Surrogate-model predictions

Within ML-HSE06, K on the Mo sublattice as a nearest neighbour of C at a site normally held by Mo in molybdenite (MoS2) in P63/mmc (remark: shallow levels aren't counted) is found to have a ε(0/-1) measured down from the conduction band edge of 1.1 eV. Within ML-estimated HSE06, a complex of a single Mg atom replacing Si and one Y atom in place of a host Si atom at nearest-neighbour separation in β-Si3N4 (remark: shallow levels aren't counted) is found to have a -1/-2 level below the conduction band minimum of 4.26 eV. Within ML-HSE06, a nearest-neighbor pair of nitrogen replacing an oxygen atom and a boron atom occupying a zinc site in InGaZnO4 in P2/m (an ordered alloy) (remark: shallow levels aren't counted) is found to have a +1/0 thermodynamic level below the CBM of 1.53 eV. O substituting for As as a nearest neighbour of an extra Li atom between lattice sites in zinc-blende BAs was studied in estimated HSE06 (remark: shallow levels aren't counted), where its transition level below conduction band (+1/0) equals 1.31 eV. A complex of a copper atom occupying a hafnium site and a vacancy on the oxygen site in Hf0.5Zr0.5O2 in hafnia's polar orthorhombic form, with Hf and Zr in alternate (001) planes was studied in ML-predicted HSE06 (remark: shallow levels aren't counted), where its -3/-4 thermodynamic level below the CBM equals 0.08 eV. Within ML-predicted HSE06, Nb on the Ga sublattice in the first coordination shell of the F_i defect in hexagonal GaN (remark: shallow levels aren't counted) is found to have a +1/0 transition level relative to the CBM (downward) of 0.73 eV. A complex of Ga in place of one Mg atom and interstitial Co in rock-salt MgO was studied in surrogate HSE06 (remark: shallow levels aren't counted), where its energy of the 0/-1 transition below the conduction band bottom equals 0.73 eV. Within ML-predicted HSE06, Te on O's site next to a vacancy of O in alpha-quartz GeO2 in P3121 (remark: shallow levels aren't counted) is found to have a transition level below conduction band (+4/+3) of 4.92 eV.